Values estimated by a neural network:

With ML-r²SCAN shifted to the HSE06 gap, we obtain for Ca2AlBiO6 in R-3 a direct optical absorption onset E_onset at 10 μm⁻¹ of 3.7 eV.

Calculations on Ba2LuGaO5 in Imma with ML-r²SCAN shifted to the HSE06 gap yield a direct optical absorption onset E_onset at 10 μm⁻¹ of 5.9 eV.

With ML-r²SCAN shifted to the HSE06 gap, we obtain for NaC3O5S4H in P-1 a direct optical absorption onset E_onset at 10 μm⁻¹ of 3.3 eV.

Calculations on Cs2TeI4Br2 in I4/mmm with ML-r²SCAN+rVV10 shifted to the HSE06 gap yield a direct optical absorption onset E_onset at 10 μm⁻¹ of 2.5 eV.

With ML-r²SCAN+rVV10 shifted to the HSE06 gap, we obtain for Li2AgScBr6 in Pna2_1 a direct optical absorption onset E_onset at 10 μm⁻¹ of 4.4 eV.

With ML-r²SCAN shifted to the HSE06 gap, we obtain for Ag2ZrSe2S in C2/m a direct optical absorption onset E_onset at 10 μm⁻¹ of 2.3 eV.

With ML-r²SCAN shifted to the HSE06 gap, we obtain for Li2Sr(SeO4)2 in R-3m a direct optical absorption onset E_onset at 10 μm⁻¹ of 7.1 eV.

With ML-r²SCAN shifted to the HSE06 gap, we obtain for FeCs2NpO8 in Cmmm a direct optical absorption onset E_onset at 10 μm⁻¹ of 3.1 eV.

Calculations on As2S3 in P3_1 with ML-r²SCAN+rVV10 shifted to the HSE06 gap yield a direct optical absorption onset E_onset at 10 μm⁻¹ of 3.2 eV.

Calculations on Li3TlTiS4 in P63/m with ML-r²SCAN+rVV10 shifted to the HSE06 gap yield a direct optical absorption onset E_onset at 10 μm⁻¹ of 3.6 eV.

Calculations on KBi2S3Cl in P21/m with ML-r²SCAN+rVV10 shifted to the HSE06 gap yield a direct optical absorption onset E_onset at 10 μm⁻¹ of 2.8 eV.

With ML-r²SCAN shifted to the HSE06 gap, we obtain for Ba2Ag5BiS6 in C2/m a direct optical absorption onset E_onset at 10 μm⁻¹ of 2.8 eV.

With ML-r²SCAN+U shifted to the HSE06 gap, we obtain for MgSnF6 in P2_1/c a direct optical absorption onset E_onset at 10 μm⁻¹ of 8.3 eV.

With ML-r²SCAN+rVV10 shifted to the HSE06 gap, we obtain for K2NdYSe4 in P2/m a direct optical absorption onset E_onset at 10 μm⁻¹ of 3.5 eV.

With ML-r²SCAN+rVV10 shifted to the HSE06 gap, we obtain for N7H5Br2O2Re in P-1 a direct optical absorption onset E_onset at 10 μm⁻¹ of 3.2 eV.

Calculations on Pa(GaH4)3 in P1 with ML-r²SCAN shifted to the HSE06 gap yield a direct optical absorption onset E_onset at 10 μm⁻¹ of 1.6 eV.